Surrogate-model predictions for possibly hypothetical materials

Within ML-r2SCAN meta-GGA, largely disordered AlBa on amorphous ZrO2 with 4.5 O/nm² between them (remark: a learned potential made the glass) is found to have a unrelaxed work of separation of 2.9 J/m².
Within ML-r2SCAN meta-GGA, a film of Zr₃Nb on amorphous Al₂O₃, with 7 O/nm² at the interface (remark: a learned potential made the glass) is found to have a unrelaxed work of separation of 2.5 J/m².
a film of crystalline Ti₃Be on amorphous ZrO₂ was studied in ML-r2SCAN meta-GGA (remark: a learned potential made the glass), where its unrelaxed work of separation equals 4.8 J/m².
a film of W₃Rh on amorphous HfSiO₄ was studied in ML-r2SCAN meta-GGA (remark: a learned potential made the glass), where its unrelaxed work of separation equals 1.5 J/m².
Within ML-r2SCAN meta-GGA, a film of crystalline HfLu on amorphous Al₂O₃ (remark: a learned potential made the glass) is found to have a unrelaxed work of separation of 4.5 J/m².
a film of Os₃Hf on amorphous SiO₂ was studied in ML-r2SCAN meta-GGA (remark: a learned potential made the glass), where its unrelaxed work of separation equals 1.9 J/m².
a film of Zn₃Lu on amorphous ZrO₂ was studied in ML-r2SCAN meta-GGA (remark: a learned potential made the glass), where its unrelaxed work of separation equals 2.5 J/m².
a film of OsSi₃ on amorphous HfO₂ was studied in ML-r2SCAN meta-GGA (remark: a learned potential made the glass), where its unrelaxed work of separation equals 2.0 J/m².